Machine-learning estimates, not calculations

When the ruthenium diboride (001) (Pmmn)/LaCu2 (10-10) (P6/mmm) interface is calculated with ML-estimated r2SCAN+rVV10, the work of separation is 3.55 J/m². When Cmcm Fe3Al2Si4(010) on P-3m1 CaZn2As2(0001) is calculated with ML-estimated r2SCAN+rVV10 (remark: this method failed a lab check: work of separation), the work of separation is 1.96 J/m². We ran ML-estimated r2SCAN+rVV10 on the LiTl (111) (Pm-3m)/strontium (10-11) (P63/mmc) interface and found that its work of separation is 1.45 J/m². When scandium (0001) on a Sr-terminated strontium hafnate (101) substrate is calculated with ML-estimated r2SCAN+rVV10 (remark: this method failed a lab check: a work of adhesion's change between two substrates), the work of separation is 1.53 J/m². We ran ML-estimated r2SCAN+rVV10 on the dinickel silicide (001) (Pnma)/BaMg2Sb2 (10-11) (P-3m1) interface (remark: this method failed a lab check: work of separation) and found that its work of separation is 1.52 J/m². When the tin dioxide (100) (P42/mnm)/KErS2 (10-11) (R-3m) interface is calculated with ML-estimated r2SCAN+rVV10, the work of separation is 0.53 J/m². We ran ML-estimated r2SCAN+rVV10 on CuAu (101) on an Al-terminated lithium aluminate (101) substrate (remark: this method failed a lab check: a work of adhesion's change between two substrates) and found that its work of separation is 1.17 J/m². When the cuprous chromite (1-102) (R-3m)/calcium zirconate (100) (Pnma) interface is calculated with ML-estimated r2SCAN+rVV10, the work of separation is 1.2 J/m².